{"formula": "Cu2MgGeSe2S2", "sg": "Pmn21", "case": "at 300 K", "xc": "ML-r2SCAN meta-GGA", "lattice thermal conductivity (kL) [W/(m K)]": 4.5}
{"formula": "Cd5SeS4", "sg": "I-4m2", "case": "evaluated at temperature T = 300 K", "xc": "ML-r2SCAN meta-GGA", "lattice thermal conductivity (kL) [W/(m K)]": 6.3}
{"formula": "Co6OF11", "sg": "C2", "case": "evaluated at temperature T = 300 K", "xc": "ML-r2SCAN+U", "lattice thermal conductivity (kL) [W/(m K)]": 5.1}
{"formula": "RaBaB2O5", "sg": "P2_1/c", "case": "evaluated at temperature T = 300 K", "xc": "ML-r2SCAN meta-GGA", "lattice thermal conductivity (kL) [W/(m K)]": 1.06}
{"formula": "NiMn2O4", "sg": "Fdd2", "case": "at 300 K", "xc": "ML-r2SCAN+U", "lattice thermal conductivity (kL) [W/(m K)]": 11.2}
{"formula": "BF3", "sg": "P63/m", "case": "at 300 K", "xc": "ML-r2SCAN meta-GGA", "lattice thermal conductivity (kL) [W/(m K)]": 1.70}
{"formula": "W2FeKO8", "sg": "C2/c", "case": "evaluated at temperature T = 300 K", "xc": "ML-r2SCAN+U", "lattice thermal conductivity (kL) [W/(m K)]": 1.35}
{"formula": "HgAl2TeS3", "sg": "P1", "case": "at 300 K", "xc": "ML-r2SCAN+rVV10", "lattice thermal conductivity (kL) [W/(m K)]": 1.69}
{"formula": "TiCoY2O6", "sg": "P2_1/c", "case": "evaluated at temperature T = 300 K", "xc": "ML-r2SCAN+U", "lattice thermal conductivity (kL) [W/(m K)]": 4.9}
{"formula": "Sc2Mg2O5", "sg": "P-3", "case": "evaluated at temperature T = 300 K", "xc": "ML-r2SCAN meta-GGA", "lattice thermal conductivity (kL) [W/(m K)]": 9.2}
{"formula": "SmO2", "sg": "C2/c", "case": "evaluated at temperature T = 300 K", "xc": "ML-r2SCAN meta-GGA", "lattice thermal conductivity (kL) [W/(m K)]": 10.6}
{"formula": "WCa3O6", "sg": "P2_1/c", "case": "evaluated at temperature T = 300 K", "xc": "ML-r2SCAN meta-GGA", "lattice thermal conductivity (kL) [W/(m K)]": 2.41}
{"formula": "Ra4NF5", "sg": "Immm", "case": "evaluated at temperature T = 300 K", "xc": "ML-r2SCAN meta-GGA", "lattice thermal conductivity (kL) [W/(m K)]": 1.81}
{"formula": "Ba2Hg7F18", "sg": "P-1", "case": "at 300 K", "xc": "ML-r2SCAN+U", "lattice thermal conductivity (kL) [W/(m K)]": 0.90}
{"formula": "ZnInP2", "sg": "I-42d", "case": "at 300 K", "xc": "ML-r2SCAN meta-GGA", "lattice thermal conductivity (kL) [W/(m K)]": 15.8}
{"formula": "NaSmMnWO6", "sg": "P21", "case": "at 300 K", "xc": "ML-r2SCAN+U", "lattice thermal conductivity (kL) [W/(m K)]": 3.24}
{"formula": "BaTeS3", "sg": "Pnma", "case": "evaluated at temperature T = 300 K", "xc": "ML-r2SCAN+rVV10", "lattice thermal conductivity (kL) [W/(m K)]": 0.73}
{"formula": "Sr2GeS3F2", "sg": "Pnma", "case": "evaluated at temperature T = 300 K", "xc": "ML-r2SCAN meta-GGA", "lattice thermal conductivity (kL) [W/(m K)]": 2.45}
{"formula": "AsTe", "sg": "R3m", "case": "evaluated at temperature T = 300 K", "xc": "ML-r2SCAN+rVV10", "lattice thermal conductivity (kL) [W/(m K)]": 2.07}
{"formula": "C12H16O6", "sg": "P-1", "case": "at 300 K", "xc": "ML-r2SCAN meta-GGA", "lattice thermal conductivity (kL) [W/(m K)]": 1.80}
{"formula": "Ca7Cl2F12", "sg": "P-6", "case": "evaluated at temperature T = 300 K", "xc": "ML-r2SCAN meta-GGA", "lattice thermal conductivity (kL) [W/(m K)]": 1.97}
{"formula": "Al2SrO4", "sg": "I4_1/a", "case": "evaluated at temperature T = 300 K", "xc": "ML-r2SCAN meta-GGA", "lattice thermal conductivity (kL) [W/(m K)]": 2.92}
{"formula": "NaTaO3", "sg": "P-1", "case": "at 300 K", "xc": "ML-r2SCAN meta-GGA", "lattice thermal conductivity (kL) [W/(m K)]": 2.62}
{"formula": "MoGaNiF6", "sg": "P-31c", "case": "evaluated at temperature T = 300 K", "xc": "ML-r2SCAN+U", "lattice thermal conductivity (kL) [W/(m K)]": 1.49}
{"formula": "CsSbS2", "sg": "R-3m", "case": "at 300 K", "xc": "ML-r2SCAN meta-GGA", "lattice thermal conductivity (kL) [W/(m K)]": 0.97}
{"formula": "ZnAl2S2Se2", "sg": "P1", "case": "at 300 K", "xc": "ML-r2SCAN+rVV10", "lattice thermal conductivity (kL) [W/(m K)]": 11.4}
{"formula": "SrS2O7", "sg": "Pa-3", "case": "evaluated at temperature T = 300 K", "xc": "ML-r2SCAN meta-GGA", "lattice thermal conductivity (kL) [W/(m K)]": 0.67}
{"formula": "Co2SrTe3SO16", "sg": "C2/m", "case": "evaluated at temperature T = 300 K", "xc": "ML-r2SCAN meta-GGA", "lattice thermal conductivity (kL) [W/(m K)]": 2.27}
{"formula": "CsLu6NI12", "sg": "R-3", "case": "at 300 K", "xc": "ML-r2SCAN+rVV10", "lattice thermal conductivity (kL) [W/(m K)]": 0.51}
{"formula": "Tb3Mg2MnAl3S12", "sg": "Imma", "case": "at 300 K", "xc": "ML-r2SCAN meta-GGA", "lattice thermal conductivity (kL) [W/(m K)]": 2.80}
{"formula": "BiFe6TeO4F11", "sg": "Cmc2_1", "case": "evaluated at temperature T = 300 K", "xc": "ML-r2SCAN meta-GGA", "lattice thermal conductivity (kL) [W/(m K)]": 1.94}
{"formula": "H2SeBr6", "sg": "C2/c", "case": "evaluated at temperature T = 300 K", "xc": "ML-r2SCAN+rVV10", "lattice thermal conductivity (kL) [W/(m K)]": 0.54}